Surrogate-model predictions

With surrogate r²SCAN+rVV10, we obtain for Fm-3m PtIn2(110) on I-42d CuGaSe2(110) (remark: this method failed a lab check: work of separation) a work of separation per unit area of 0.9 J/m². With surrogate r²SCAN+rVV10, we obtain for ScPd3(110) deposited on KO(110) (remark: this method failed a lab check: work of separation) a work of separation per unit area of 1.01 J/m². With surrogate r²SCAN+rVV10, we obtain for Co2Si(001) deposited on tetragonal MoO2(001) a work of separation per unit area of 2.39 J/m². With surrogate r²SCAN+rVV10, we obtain for CoGa(110) deposited on CaAg(010) a work of separation per unit area of 1.94 J/m². Calculations on Li(111) deposited on Ni2In3(0001) with surrogate r²SCAN+rVV10 yield a work of separation per unit area of 2.09 J/m². With surrogate r²SCAN+rVV10, we obtain for Ag2O3(110) deposited on V2MoO8(010) a work of separation per unit area of 1.49 J/m². Calculations on Cu3Au(111)/TiAl-terminated antiperovskite-structured Ti3AlC(111) with surrogate r²SCAN+rVV10 (remark: this method has passed no lab check, and failed one on pairs that react) yield an interface separation energy of 3.59 J/m². Calculations on Cmce Ga(100) on Pnma TiB(101) with surrogate r²SCAN+rVV10 yield a work of separation per unit area of 3.61 J/m².